Estimates, from a fitted model

Each compound, then its ML-estimated Debye temperature [kelvin]
Nb3.16Co9.84 = 453
Fe0.69Ir1.31 = 375
ORe2 = 408
Nb0.53Zr0.47 = 192
ScSiPt = 312
Ni0.97Au0.03 = 442
Zn2Li3AsSe6 (#12) = 236
AlRh3 = 380
Sn4Si0.1B0.9Rh6 (P63/mmc) = 306
GaZnSm = 333
VHg = 251
Ta3.5Si0.5 = 276
HfPd0.3Al1.7 (#194) = 367
CuTiS = 389
Os4BaC = 234
SnNa2SrO4 = 438
Fe2In3SbP4 = 294
EuAl8.1Sn0.9Co2 = 401
NiBaSi3 = 417
Ag12In9K23 = 137
YPAu = 278
Sn4Ni7La6 = 214
Ru12K2P7 = 357
Nb1.1Mn1.9 = 410